Estimated by a model fitted to DFT

Formula  Space group  System  Functional  Remark  Result
Ga2O3  C2/m  interstitial Pd diffusion, β-phase, charge +1  ML-predicted r2SCAN  -  migration barrier 0.26 eV
TaC  Fm-3m  F migration by the vacancy mechanism, rock-salt, on C's site, paired with a vacancy of C  surrogate r2SCAN  -  diffusion barrier 2.95 eV
wurtzite GaN  -  Hf_Ga-Mn_Ga pair  ML-estimated HSE06  -  binding energy for all-neutral constituents 2.22 eV
SiGe, ordered as zinc blende (the real alloy is random)  -  Ga on Si's site next to interstitial Cr  ML-estimated HSE06  -  binding energy of the neutral pair 1.31 eV
diamond  -  Mg_C-N_i complex  estimated HSE06  -  binding energy (positive if they attract) (Mg_C(0) + N_i(+1) → Mg_C–N_i(+1)) 4.59 eV
4H-SiC  -  As_Si-Mg_C pair  ML-predicted HSE06  -  neutral-state association energy 3.21 eV
monoclinic ZrO2  -  Ba replacing a Zr atom paired with interstitial Cl  ML-HSE06  shallow levels aren't counted  ε(+2/+1) above the valence band maximum 0.45 eV
3C-GaP  -  nearest-neighbor pair of interstitial Mn and Al in place of one Ga atom  surrogate HSE06  shallow levels aren't counted  transition level above valence band (+2/+1) 0.46 eV
monoclinic HfO2  -  As on O's site next to interstitial Cu  ML-predicted HSE06  shallow levels aren't counted  +1/0 transition level relative to the CBM (downward) 3.09 eV
cubic Y2O3  Ia-3  Sr occupying one Y site with F occupying one O site as its nearest neighbour  ML-estimated HSE06  shallow levels aren't counted  transition level above valence band (+1/0) 0.32 eV
zinc-blende AlAs  F-43m  Zn_Al-H_i complex  ML-HSE06  shallow levels aren't counted  transition level above valence band (0/-2) 1.65 eV
θ-Al2O3  -  Cu(Al) diffusing via V(Al), q = -4  ML-HSE06  -  migration barrier 2.42 eV
zinc-blende GaAs  -  1NN complex of a single Sr atom replacing Ga with Zn at a site normally held by Ga  surrogate HSE06  -  binding energy (positive if they attract) (Fermi level at mid-gap) -0.23 eV
Si  Fd-3m  Cu migration by the vacancy mechanism, diamond-cubic, on Si's site, paired with a vacancy of Si, charge 0  ML-estimated r2SCAN  -  migration barrier 1.07 eV
2H-WSe2  P63/mmc  complex of a Si_W substitution and a vacancy on the W site  estimated HSE06  -  reaction energy gain for Si_W(-1) + v_W(0) → Si_W–v_W(-1) 0.9 eV
fluorite CaF2  -  interstitial Cl atom adjacent to Na at a site normally held by Ca  surrogate HSE06  -  fixed-charge binding energy (q = -2) -0.06 eV
zinc-blende InP  -  vacancy of In next to interstitial O  ML-predicted HSE06  -  defect-pair binding energy for v_In(-3) + O_i(0) → v_In–O_i(-3) 0.22 eV
ZrN  Fm-3m  vacancy-mediated Sc diffusion, rock-salt, on Zr's site, paired with a vacancy of Zr  ML-predicted r2SCAN  -  migration enthalpy 3.93 eV
Hf0.5Zr0.5O2 in hafnia's polar orthorhombic form, with Hf and Zr in alternate (001) planes  -  La on Zr's site next to Zn on Zr's site  ML-HSE06  -  binding energy (positive if they attract) (La_Zr(0) + Zn_Zr(+1) → La_Zr–Zn_Zr(+1)) 1.09 eV
tetragonal SrTiO3  -  In interstitial carrying total charge +1  surrogate r2SCAN  -  activation energy for migration 1.05 eV
SiO2  P3221  Br interstitial [-1], α-quartz  ML-r2SCAN  -  diffusion barrier 0.25 eV
rutile GeO2  P42/mnm  Ga substituting for O paired with substitutional W on the Ge sublattice  estimated HSE06  -  defect-pair binding energy for Ga_O(0) + W_Ge(+1) → Ga_O–W_Ge(+1) 1.96 eV
InGaZnO4  P2/m  Sr substituting for Ga next to substitutional Ga on the O site, an ordered alloy  ML-HSE06  -  binding energy in the neutral charge state 2.78 eV
bixbyite In2O3  Ia-3  interstitial C atom adjacent to one Al atom in place of a host In atom  ML-HSE06  -  E_B (neutral) 0.72 eV
germanium  -  In_Ge substitution paired with a Mn_i interstitial  surrogate HSE06  shallow levels aren't counted  E(+1/0) − E_VBM 0.55 eV
bixbyite Sc2O3  -  nearest-neighbor pair of interstitial copper and titanium on the scandium site  ML-predicted HSE06  shallow levels aren't counted  energy of the +1/0 transition above the valence band top 4.43 eV
2H-AlN  -  W_Al-Zr_Al pair  ML-HSE06  shallow levels aren't counted  ε(+2/+1) above the valence band maximum 3.23 eV
TiO2  -  Sc interstitial carrying total charge +3, rutile  surrogate r2SCAN  -  migration energy 0.88 eV
wurtzite BeO  -  Si_O-Zn_Be complex  ML-predicted HSE06  -  stabilization energy of the pair in Si_O(+2) + Zn_Be(0) → Si_O–Zn_Be(+2) 1.61 eV
ZrSiO4  I41/amd  nearest-neighbor pair of a vacant Zr site and Ca in place of one Zr atom  estimated HSE06  -  binding energy associated with Ca_Zr(-2) + v_Zr(+1) → Ca_Zr–v_Zr(-1) 1.15 eV
rock-salt MgO  -  1NN complex of an interstitial Be atom with the Be_Mg substitutional defect  ML-estimated HSE06  -  binding energy (Fermi level at the conduction band's bottom) 1.66 eV
rutile SnO2  -  Ag on Sn's site next to Mn on Sn's site  ML-estimated HSE06  shallow levels aren't counted  transition level above valence band (+1/0) 0.69 eV